Surrogate-model predictions (not first-principles results).

ML-r²SCAN predicts that the (112) surface of Li2MgZnN2 [I-42d] (from the bulk band edges) has an ionization potential of 3.64 eV.
an ML model of the study of adsorption in HSE06+D4 (starting from r2SCAN's structures) gives the (101) Mg4Ti3O10 surface [C2] an adsorption energy of H by HSE06+D4 of 0.11 eV.
ML-r²SCAN gives the (101) La3PON4 surface [I4/mcm] an ionization potential of 3.84 eV.
ML-HSE gives Ca2TiOF6 [Cc] an electronic permittivity of 2.44.
ML-r²SCAN gives the (210) BaCuAs surface [P2_13] an adsorption energy of OOH by r2SCAN of 1.90 eV.
ML-HSE06 with spin–orbit coupling gives the interface of ZnxCd1−xTe (x = 0.0625) with InSb grown on CdTe(110) (remark: this method failed a lab check) a hole barrier from the first layer into the second of -0.72 eV.
ML-r²SCAN predicts that the Y3Si5/AlN(10-10) metal-semiconductor junction has an interface energy of 1.46 J/m².
ML-HSE predicts that Zn2Si5Te5S5 [Pn-3] has an estimated band gap of 2.53 eV.
ML-r²SCAN gives the Ni(P) alloy at 750 K a free energy of segregation to grain boundaries of -1.02 eV.
ML-r²SCAN gives Li solute in hcp Co at 500 K a free energy of segregation to grain boundaries of -0.21 eV.
ML-r²SCAN gives the (2-1-11) surface of MnFeSc2O6 [P31m] an ionization potential of 5.11 eV.
ML-r2SCAN+rVV10 with HSE06 band edges gives the orthorhombic GeSe(100)/tetragonal YPO4(110) heterojunction, fit 2 a valence offset (film less substrate) of 4.10 eV.